Estimated by a model fitted to DFT

With ML-HSE06, we obtain for the Sb_Ga–F_N center in wurtzite gallium(III) nitride (remark: shallow levels aren't counted) a (4+/2+) defect level above the top of the valence band of 0.95 eV.
Calculations on the K_i–K_i center in quartz (silicon dioxide) in P3221 with ML-HSE06 (remark: shallow levels aren't counted) yield a (2+/0) defect level above the top of the valence band of 5.05 eV.